formula, space group, case, theory, remark, result
amorphous Si32Ge17Te51, -, -, ML-r2SCAN+rVV10, a learned potential made the glass, E-modulus 27 GPa
Al2Pt2Au, P4/mbm, -, ML-r²SCAN, -, Drude plasma frequency 5.9 eV
MgTeWS2O12, P-1, -, ML-r²SCAN, -, low-frequency dielectric constant 12
Zr10GaC5N2, P6_3/mmc, "neutral point defect V(Ga), Ga-rich chemical potentials", ML-r²SCAN, -, formation energy E_f 2.8 eV